{"formula": "trigonal SrGeTeO6(0001) on tetragonal zinc diphosphide (001), fit 2", "xc": "ML-r2SCAN+rVV10 with HSE06 band edges", "valence-band edge of the film above that of the substrate [eV]": -2.41}
{"formula": "orthorhombic Cd2GeAs4(100) on monoclinic lanthanum tantalate (100)", "xc": "ML-r2SCAN+rVV10 with HSE06 band edges", "valence-band edge of the film above that of the substrate [eV]": 3.25}
{"formula": "cubic HfPdSn(100) on monoclinic lutetium niobate (010)", "xc": "ML-r2SCAN+rVV10 with HSE06 band edges", "valence-band edge of the film above that of the substrate [eV]": 4.24}
{"formula": "orthorhombic CsS(101) on cubic germanium(110), fit 4", "xc": "ML-r2SCAN+rVV10 with HSE06 band edges", "valence-band edge of the film above that of the substrate [eV]": -1.49}
{"formula": "tetragonal bismuth oxychloride (001) on monoclinic ScAl3N4(010) [wurtzite (11-20)]", "xc": "ML-r2SCAN+rVV10 with HSE06 band edges", "valence-band edge of the film above that of the substrate [eV]": -2.04}
{"formula": "tetragonal BaHfN2(001) on β-BaCu4S3(011)", "xc": "ML-r2SCAN+rVV10 with HSE06 band edges", "valence-band edge of the film above that of the substrate [eV]": 0.20}
{"formula": "trigonal tin diselenide (0001) on orthorhombic dicalcium stannide (001)", "xc": "ML-r2SCAN+rVV10 with HSE06 band edges", "valence-band edge of the film above that of the substrate [eV]": -1.23}
{"formula": "rhombohedral RbTbSe2(10-11) on tetragonal platinum(II) sulfide (110), fit 2", "xc": "ML-r2SCAN+rVV10 with HSE06 band edges", "remark": "4f levels left out", "valence-band edge of the film above that of the substrate [eV]": -0.32}
{"formula": "trigonal hafnium disulfide (0001) on trigonal calcium metaantimonate (11-20), fit 2", "xc": "ML-r2SCAN+rVV10 with HSE06 band edges", "valence-band edge of the film above that of the substrate [eV]": 2.14}
{"formula": "hexagonal gallium nitride (10-10) on cubic lead telluride (110)", "xc": "ML-r2SCAN+rVV10 with HSE06 band edges", "valence-band edge of the film above that of the substrate [eV]": -1.46}
{"formula": "rhombohedral potassium lanthanum sulfide (0001) on cubic rubidium selenide (111)", "xc": "ML-r2SCAN+rVV10 with HSE06 band edges", "valence-band edge of the film above that of the substrate [eV]": -0.74}
{"formula": "rhombohedral zinc metagermanate (0001) on rhombohedral indium fluoride (01-12)", "xc": "ML-r2SCAN+rVV10 with HSE06 band edges", "valence-band edge of the film above that of the substrate [eV]": 3.52}
{"formula": "R-3 CaPtF6(01-12) on Cmcm NaAlF4(010)", "xc": "ML-r2SCAN+rVV10 with HSE06 band edges", "valence-band edge of the film above that of the substrate [eV]": 0.93}
{"formula": "rhombohedral Ca2AsI(0001) on β-TeO3(12-32)", "xc": "ML-r2SCAN+rVV10 with HSE06 band edges", "valence-band edge of the film above that of the substrate [eV]": 3.15}
{"formula": "antiperovskite Na3OCl(100) on rock-salt potassium iodide (100)", "xc": "ML-r2SCAN+rVV10 with HSE06 band edges", "valence-band edge of the film above that of the substrate [eV]": 0.78}
{"formula": "F-43m GaP(100) on R-3c TeO3(01-12)", "xc": "ML-r2SCAN+rVV10 with HSE06 band edges", "valence-band edge of the film above that of the substrate [eV]": 2.35}
{"formula": "orthorhombic AlO2H(100) on zinc-blende beryllium telluride (100)", "xc": "ML-r2SCAN+rVV10 with HSE06 band edges", "valence-band edge of the film above that of the substrate [eV]": -4.63}
{"formula": "rhombohedral SnSb2Te4(0001) on tetragonal tin dioxide (101)", "xc": "ML-r2SCAN+rVV10 with HSE06 band edges", "valence-band edge of the film above that of the substrate [eV]": 2.92}
{"formula": "tetragonal InPS4(100) on tetragonal BaZrN2(001)", "xc": "ML-r2SCAN+rVV10 with HSE06 band edges", "valence-band edge of the film above that of the substrate [eV]": -2.32}
{"formula": "F-43m GaP(110) on P63/mmc BaAgSb(10-10), fit 2", "xc": "ML-r2SCAN+rVV10 with HSE06 band edges", "valence-band edge of the film above that of the substrate [eV]": -1.41}
{"formula": "cubic argon(100) on tetragonal platinum(II) sulfide (112)", "xc": "ML-r2SCAN+rVV10 with HSE06 band edges", "valence-band edge of the film above that of the substrate [eV]": -5.47}
{"formula": "monoclinic zirconium triselenide (001) on cubic strontium titanate (100)", "xc": "ML-r2SCAN+rVV10 with HSE06 band edges", "valence-band edge of the film above that of the substrate [eV]": 0.64}
{"formula": "α-SrTa2O6(001) on hexagonal indium nitride (10-10)", "xc": "ML-r2SCAN+rVV10 with HSE06 band edges", "valence-band edge of the film above that of the substrate [eV]": -2.13}
{"formula": "trigonal zirconium disulfide (0001) on cubic ScAuSn(110)", "xc": "ML-r2SCAN+rVV10 with HSE06 band edges", "valence-band edge of the film above that of the substrate [eV]": -1.36}
{"formula": "orthorhombic RbO(013) on tetragonal Ga2AsP(100) [zincblende (110)]", "xc": "ML-r2SCAN+rVV10 with HSE06 band edges", "valence-band edge of the film above that of the substrate [eV]": 0.42}
{"formula": "Fm-3m Cs2PtCl6(110) on Pnnm FeP2(010)", "xc": "ML-r2SCAN+rVV10 with HSE06 band edges", "valence-band edge of the film above that of the substrate [eV]": -1.18}
{"formula": "CdSb-type zinc monoarsenide (001) on orthorhombic ruthenium diarsenide (001), fit 2", "xc": "ML-r2SCAN+rVV10 with HSE06 band edges", "valence-band edge of the film above that of the substrate [eV]": 0.12}
{"formula": "cubic beryllium sulfide (110) on tetragonal silver aluminum sulfide (101)", "xc": "ML-r2SCAN+rVV10 with HSE06 band edges", "valence-band edge of the film above that of the substrate [eV]": -0.68}
{"formula": "monoclinic strontium metaniobate (011) on rhombohedral indium monoselenide (0001)", "xc": "ML-r2SCAN+rVV10 with HSE06 band edges", "valence-band edge of the film above that of the substrate [eV]": -1.22}
{"formula": "monoclinic Bi2Se3O10(11-1) on hafnium oxide (010) (Pbca)", "xc": "ML-r2SCAN+rVV10 with HSE06 band edges", "valence-band edge of the film above that of the substrate [eV]": 0.20}
{"formula": "orthorhombic calcium titanate (010) on tetragonal Ba2ZnN2(001)", "xc": "ML-r2SCAN+rVV10 with HSE06 band edges", "valence-band edge of the film above that of the substrate [eV]": -1.68}
{"formula": "R-3m RbDyO2(10-14) on Fm-3m CsH(110), fit 2", "xc": "ML-r2SCAN+rVV10 with HSE06 band edges", "remark": "4f levels left out", "valence-band edge of the film above that of the substrate [eV]": -0.66}